Properties predicted by machine learning for possibly hypothetical materials (not first-principles results):

Lu$_{10}$Ta$_{9}$Ga$_{6}$P$_{4}$ (space group P$\bar{3}$1m, no. 162) / ML-r2SCAN / interband ε$_{2}$ at 3 eV: 14.5
Ti$_{12}$Ni$_{5}$N (space group C2/m, no. 12) / ML-r2SCAN / total magnetic moment per atom: 0.002 μB per atom
BS$_{3}$ (space group C2/m, no. 12) / ML-r2SCAN+rVV10 / DOS-weighted average phonon frequency ω$_{av}$: 370 1/cm
Cu2HgAsBr2Se2 (space group C2), Co on Cu's site / ML-HSE06 (remark: further charges may be stable) / (+1/0) charge transition level below the CBM: 0.38 eV
Sc4CaS7 (space group P4122) / ML-r2SCAN / Fröhlich electron-phonon coupling parameter for holes: 1.57
Sr$_{3}$Ga$_{2}$Zn$_{3}$ (space group P6$_{3}$/mmc, no. 194) / ML-r2SCAN / single-crystal elastic constant C13: 22 GPa
BaIr$_{2}$Se$_{6}$ (space group P$\bar{3}$1m, no. 162) / ML-r2SCAN / Curie–Weiss temperature: 61 K
Li$_{2}$SbSe$_{3}$ (space group P$\bar{1}$, no. 2), interstitial hydrogen atom (H$_{i}$), growth conditions giving the lowest defect formation energy / ML-r2SCAN with HSE06 band edges (remark: further charges may be stable) / formation energy at the VBM for charge state 0: 1.67 eV
SnP$_{4}$S$_{8}$ (space group P6$_{3}$/mmc, no. 194) / ML-r2SCAN / transverse sound velocity: 1.99 km/s
C15H14P4O (space group P21) / ML-r2SCAN+rVV10 / splitting of the top two valence bands: 0.001 eV
Y2ZnO4 (space group Fd-3m) / ML-r2SCANh / crystallographic density D$_{x}$: 5.23 g cm⁻³
Mg$_{6}$Li$_{5}$V (space group Immm, no. 71) / ML-r2SCAN / lowest bare plasma energy over all polarisations: 3.02 eV